## Y2RhP2O in C2/m, (010) surface
ML-r²SCAN results
tensile surface stress averaged over directions: 0.53 N/m

## LiMnB₂O₅ in P2₁/c, (111)-oriented surface
ML-r²SCAN+U results
tensile surface stress averaged over directions: 0.24 N/m

## Pa₃B₄ in Immm, (001)-oriented surface
ML-r²SCAN results
tensile surface stress averaged over directions: 2.66 N/m

## lanthanum scandate in Pnma, (100)-oriented surface
ML-r²SCAN results
tensile surface stress averaged over directions: 0.80 N/m

## HgCd3S4 in Pmn21, (011) surface
ML-r²SCAN results
tensile surface stress averaged over directions: 0.05 N/m

## CaIr2O6 in P-31m, (10-12) surface
ML-r²SCAN results
tensile surface stress averaged over directions: 0.73 N/m

## Y₅Si₃ in I4/mcm, (213)-oriented surface
ML-r²SCAN results
tensile surface stress averaged over directions: 0.84 N/m

## BaPd(IO₃)₄ in P1, (2̄11)-oriented surface
ML-r²SCAN results
tensile surface stress averaged over directions: 0.14 N/m

## Li₃LuAt₆ in P312, (0001)-oriented surface
ML-r²SCAN+rVV10 results
tensile surface stress averaged over directions: -0.06 N/m

## ytterbium(III) sulfide in C2/m, (201̄)-oriented surface
ML-r²SCAN+rVV10 results
tensile surface stress averaged over directions: 0.62 N/m

## In₅CdP in P4/mmm, (100)-oriented surface
ML-r²SCAN results
tensile surface stress averaged over directions: 0.73 N/m

## Fe₆W₂B in P6̄2m, (101̄0)-oriented surface
ML-r²SCAN results
tensile surface stress averaged over directions: 2.53 N/m

## Ni₅Rh₄Au in P4/mmm, (101)-oriented surface
ML-r²SCAN results
tensile surface stress averaged over directions: 1.82 N/m

## RbOH in Cmc21, (010) surface
ML-r²SCAN results
tensile surface stress averaged over directions: 0.24 N/m

## ZrZnP7Pt4 in P-62m, (10-10) surface
ML-r²SCAN results
tensile surface stress averaged over directions: 0.91 N/m

## Sc₁₄Al₈NiRu₂₁Pt in Amm2, (113)-oriented surface
ML-r²SCAN results
tensile surface stress averaged over directions: 2.02 N/m

## AuIn₃ in Pm3̄m, (111)-oriented surface
ML-r²SCAN results
tensile surface stress averaged over directions: 0.91 N/m

## CuCo in Cmmm, (100)-oriented surface
ML-r²SCAN results
tensile surface stress averaged over directions: 1.85 N/m

## Co₄Al₃Si in P4/mmm, (111)-oriented surface
ML-r²SCAN results
tensile surface stress averaged over directions: 2.74 N/m

## ScAu2 in R-3m, (10-11) surface
ML-r²SCAN results
tensile surface stress averaged over directions: 0.77 N/m

## rubidium tetrachloropalladate in P2₁/c, (100)-oriented surface
ML-r²SCAN results
tensile surface stress averaged over directions: 0.07 N/m

## Ra2CaF6 in Immm, (001) surface
ML-r²SCAN results
tensile surface stress averaged over directions: 0.56 N/m

## barium pyrovanadate in C2/m, (111̄)-oriented surface
ML-r²SCAN results
tensile surface stress averaged over directions: 0.50 N/m

## Mg₂Cd₃Se₅ in I4̄m2, (100)-oriented surface
ML-r²SCAN+rVV10 results
tensile surface stress averaged over directions: 0.22 N/m